Wherever a method is named below, the value is a machine-learned estimate of what it would give, not a calculation or measurement. Some random noise has been added.

Entry for the Cu(001)/SnO(001) (litharge type) stack with 7.0e14 atoms/cm² of S between the layers (remark: not checked against measurements): surrogate r²SCAN interfacial work of separation (both surfaces relaxed, impurity retained by the one that binds it more strongly) = about 0.1 J m-2.
Surrogate HSE06 | the complex formed when interstitial Ru joins a vacancy whose nearest neighbours include three Sb in Si (remark: all defects neutral) | interstitial trapping energy | 2.1 eV
Applied to YVO4(100) (zircon type) covered first with F at 0.86 monolayer coverage and then with Ru(0001) (remark: not checked against measurements), surrogate r²SCAN gives the work of separation (relaxed, with the impurity staying on whichever surface gives the lower energy) as 0.14 J m-2.
When La(111) in contact with CaF2(110) (fluorite type) across an interface containing 10.4 S atoms per square nanometre (remark: this method failed a lab check: a work of adhesion's change between two substrates) is treated with surrogate r2SCAN+rVV10, the relaxed adhesion energy (work per area to split the interface, minimized over which surface keeps the impurity) is 1.01 J m-2.
Density functional theory with surrogate HSE06 puts the cluster binding energy (isolated neutral vacancy and dopants minus the neutral cluster) for the Zn2GeV cluster in silicon at about 4.2 eV.
Applied to the W(110)/LaAlO3(10-14) (rhombohedral perovskite type) junction incorporating a sheet density of 3.7e14 C atoms per cm² (remark: this method failed a lab check: a work of adhesion's change between two substrates), surrogate r2SCAN+rVV10 gives the relaxed work of separation (cost per unit area of detaching the film, with the impurity on the more favourable face) as 2.09 J m-2.
Here the solute segregation energy (energy with the dopant at its preferred interface site less that with it in the semiconductor) for the V5Si3 (relaxed from COD 1539602)/SiGe(110) heterointerface hosting one Cl atom in an interstitial position (remark: an idealized interface) is given by surrogate r²SCAN as -2.6 eV.
The surrogate HSE06 complex binding energy for neutral defects (isolated defects minus complex) for Sb on S's site next to interstitial Au in zinc-blende ZnS (F-43m) is about 1.31 eV.
We report the surrogate r²SCAN relaxed work of separation (cost per unit area of detaching the film, with the impurity on the more favourable face) for the Pb(001)/Ti2N(111) (anti-rutile type) boundary decorated with 10.4 F atoms per square nanometre (remark: not checked against measurements) as about 0.28 J m-2.
The surrogate HSE06 number for the E_b (neutral pair from neutral constituents, > 0 is attractive) of the Sc_i–Cu_i complex in rhombohedral lanthanum aluminium oxide (#167) is 0.5 eV.
The surrogate r2SCAN+rVV10 data give the relaxed work of separation (cost per unit area of detaching the film, with the impurity on the more favourable face) for the Mo(110)/V-ended SrVO3(001) (cubic perovskite type) junction incorporating 1.3e15 atoms/cm² of O (remark: this method has passed no lab check, and failed one on pairs that react) as 0.8 J m-2.
The value we adopt for the surrogate r²SCAN interfacial work of separation (both surfaces relaxed, impurity retained by the one that binds it more strongly) of the Rh(111)/PtSi(011) (MnP type) junction incorporating 3.2e14 atoms/cm² of F (remark: not checked against measurements) is 1.5 J m-2.
